Surrogate-model predictions

{"formula": "δ-Ni₂Si(001)/cubic Ti₂C(110) interface", "xc": "ML-r2SCAN+rVV10", "work of separation [J m⁻²]": 4.8}
{"formula": "cubic LuPd(110)/rock-salt ErAs(100) interface", "xc": "ML-r2SCAN+rVV10", "work of separation [J m⁻²]": 1.7}
{"formula": "P-3m1 SrMg2N2(0001) on Pnnm RuAs2(001)", "xc": "ML-r2SCAN+rVV10", "work of separation [J m⁻²]": 1.5}
{"formula": "antifluorite Ir₂P(111)/TiSi₂(001) (Cmcm) interface", "xc": "ML-r2SCAN+rVV10", "work of separation [J m⁻²]": 3.9}
{"formula": "cubic RuAl(111)/orthorhombic PtSi(011) interface", "xc": "ML-r2SCAN+rVV10", "work of separation [J m⁻²]": 4.8}
{"formula": "Fm-3m CaS(100) on R-3m SrCN2(01-12)", "xc": "ML-r2SCAN+rVV10", "work of separation [J m⁻²]": 0.9}
{"formula": "cubic GaAs(111)B/orthorhombic AgCuS(001) interface", "xc": "ML-r2SCAN+rVV10", "work of separation [J m⁻²]": 1.9}
{"formula": "C15 LuIr₂(100)/tetragonal TiAl₃(001) interface", "xc": "ML-r2SCAN+rVV10", "work of separation [J m⁻²]": 4.7}
{"formula": "orthorhombic V₃B₄(112)/orthorhombic Ag₃PS₄(100) interface", "xc": "ML-r2SCAN+rVV10", "remark": "this method failed a lab check: work of separation", "work of separation [J m⁻²]": 1.8}
{"formula": "Ir(001) on Si-ended CoSi(111) (FeSi structure)", "xc": "ML-r2SCAN+rVV10", "remark": "this method has passed no lab check, and failed one on pairs that react", "work of separation [J m⁻²]": 5}
{"formula": "fcc Pd(111)/cubic RhSi(111) interface", "xc": "ML-r2SCAN+rVV10", "work of separation [J m⁻²]": 3.8}
{"formula": "cubic CoSi(111)/hexagonal Zr(101̄0) interface", "xc": "ML-r2SCAN+rVV10", "work of separation [J m⁻²]": 4.9}
{"formula": "cubic Ni₃Ge(110)/fcc Al(111) interface", "xc": "ML-r2SCAN+rVV10", "work of separation [J m⁻²]": 4.6}
{"formula": "Ni(001) in contact with rhombohedral trifluoride-structured AlF₃(011̄2)", "xc": "ML-r2SCAN+rVV10", "remark": "this method failed a lab check: a work of adhesion's change between two substrates", "work of separation [J m⁻²]": 0.5}
{"formula": "Pm-3m YPd3(100) on Pnma Cr3C2(100)", "xc": "ML-r2SCAN+rVV10", "work of separation [J m⁻²]": 3.9}
{"formula": "La(001) in contact with Ti-terminated Mn5Si3-structured Ti₅Si₃(0001)", "xc": "ML-r2SCAN+rVV10", "remark": "this method has passed no lab check, and failed one on pairs that react", "work of separation [J m⁻²]": 2.5}